Machine-learning estimates, not calculations

compound, symmetry, system, method, remark, result
monoclinic HfO₂, "P2₁/c, No. 14", Fe at an interstitial site neighboring a native O interstitial (Feᵢ–Oᵢ), estimated HSE06, -, pair binding energy for neutral defects (energy cost of separating the pair) 2.69 eV
theta-Al₂O₃, "C2/m, No. 12", Ba atom occupying an Al lattice site neighboring a Si atom occupying an Al lattice site (Ba_Al–Si_Al), surrogate HSE06, shallow levels aren't counted, (+/2+) thermodynamic transition level above the valence band edge 0.66 eV
3C-SiC, "F4̄3m, No. 216", "diffusion of C-site F via C vacancies, charge state -1", surrogate r2SCAN, -, migration barrier 4.03 eV